Within ML-DFT (r2SCAN), rhombohedral Na<sub>2</sub>GdYSe<sub>4</sub> (R-3m) is found to have an elastic shear modulus of 27.5 GPa.
amorphous Sb46In54 was studied in ML-r²SCAN with HSE06's shift (remark: a learned potential made the glass; this method failed a lab check), where its predicted Tauc bandgap E<sub>g</sub> equals 0.34 eV.
Within ML-r²SCAN+rVV10, monoclinic CaZn<sub>3</sub>SN<sub>2</sub> (P2/m) is found to have an elastic shear modulus of 62 GPa.
NaCu2SbSe4 (Ama2) was studied in ML-hybrid DFT (HSE06), where its enthalpy of formation equals -0.46 eV per atom.
hexagonal KNi<sub>2</sub>Ga<sub>9</sub> (P-62m) was studied in ML-DFT (r2SCAN), where its bulk modulus equals 72 GPa.
Within ML-DFT (r2SCAN), tetragonal Cs<sub>3</sub>CuF<sub>7</sub> (P4/mbm) is found to have an enthalpy of formation of -2.31 eV per atom.
Within ML-RPBE, the (105) surface of SrLa4Sb5 (Immm) is found to have an adsorption energy of atomic oxygen at the GGA-RPBE level of -0.61 eV.
Within ML-HSE06 with spin–orbit coupling, a Ge<sub>0.625</sub>Si<sub>0.375</sub>/AlSb<sub>0.125</sub>As<sub>0.875</sub> heterostructure on Ge(001) (remark: this method failed a lab check) is found to have a conduction band discontinuity ΔE<sub>c</sub> (positive if higher in AlAs<sub>0.875</sub>Sb<sub>0.125</sub>) of 0.12 eV.
Within ML-r²SCAN on a learned potential's paths, Sc<sub>i</sub> diffusion in cubic PdPtAgSc (F-43m) (path: the easiest) is found to have an activation energy for migration of 0.95 eV.
orthorhombic CaNd<sub>3</sub>O<sub>4</sub>Se<sub>2</sub>Br (Amm2) was studied in ML-r²SCAN+rVV10, where its enthalpy of formation equals -3.00 eV per atom.
tetragonal Cs<sub>2</sub>Rb<sub>3</sub>Tl<sub>3</sub>Se<sub>4</sub> (P4/nbm) was studied in ML-r²SCAN, without spin-orbit coupling, over all directions, where its average electron effective mass equals 0.54 m₀.
orthorhombic BaSrCaGeO (Imm2) was studied in ML-hybrid DFT (HSE06), where its predicted VBM–CBM gap equals 0.37 eV.